Formula & Space group & System & Theory & Remark & Result \\
\hline
Cd₀.₅₆₂₅Zn₀.₄₃₇₅Se/Cd₀.₆₈₇₅Zn₀.₃₁₂₅Se grown on InP(001) & - & - & ML-HSE06+SOC & this method failed a lab check & valence band discontinuity ΔEv (positive if higher in Zn₀.₄₃₇₅Cd₀.₅₆₂₅Se) -0.03 eV \\
Ba2 In1 Nb1 O6 & Fm3̄m & Pt_In, at the defect's most favorable μ limit & ML-r2SCAN with HSE06 band edges & further charges may be stable & midgap formation energy 0.37 eV \\
AlSb & F-43m & Ho on Al's site & ML-r2SCAN+rVV10 with HSE06 band edges & further charges may be stable; 4f levels left out & (+/0) donor level above the valence band 0.01 eV \\
Ti(0001)/lithium niobate-structured LiTaO₃(101̄0) interface & - & - & ML-r2SCAN+rVV10 with HSE06 band edges & - & Schottky barrier Φn 0.68 eV \\
CuHf3F9 & Cc & - & ML-r²SCAN & - & enthalpy of formation -3.44 eV/atom \\
Ag2Se & P212121 & - & ML-HSE & - & predicted band gap 0.12 eV \\
cubic BP(110) with a cubic Cu₃TaS₄(100) overlayer & - & - & ML-r2SCAN+rVV10 with HSE06 band edges & - & valence band discontinuity ΔEv (positive if higher in Cu₃TaS₄) -0.05 eV \\
Al1 B2 Fe1 O6 & R32 & (101̄4) facet & ML-r²SCAN & - & ionization energy 7.11 eV \\